Estimates, from a fitted model

For each compound: ML-estimated fundamental band gap [eV]; ML-estimated mean atomic volume [Å³/atom]
LaBe3P3: 0.45, 15.98
SrGeAs2: 1.0, 26.0
GeS0.06O1.94: 4.7, 13.14
Ba3In1.9Ga0.1P4O16: 4.0, 13.90
Cm GdCo4B3S10: 1.4, 16.41
Sr2FeReO6: 0.46, 12.33
HfS6Pt2: 1.4, 19.86
Rb0.2K1.8In12Se19: 1.8, 29.2
Ge0.9Sb0.1C: 2.2, 12.85
Hg2CdTe3: 0.24, 33.7
ScGaO3: 4.9, 10.99
CsZnBSb2S6: 2.4, 25.1
K3Ca3MnP3Se14: 2.1, 27.9
Tl2Si(AsS3)2: 2.1, 25.1
Er2HfS5: 1.4, 19.84
Li1.04Na0.96GeO3: 5.4, 12.03
La0.5Nd0.5ZnPO: 1.7, 17.91
R-3c Ca3Co1.96Fe0.04O6: 1.5, 11.72
CuIn0.89Ga0.11S2: 1.5, 20.9
Na0.46Cs0.04GePb1.75S4: 2.1, 25.0
Ag4Se16Ti7: 0.26, 21.8
Bi0.46Sb1.54Se2.7S0.3: 1.0, 26.9
Bi6Rh0.06Te1.94O15: 2.6, 14.41
La3Si2.4C3.6N11: 4.3, 14.00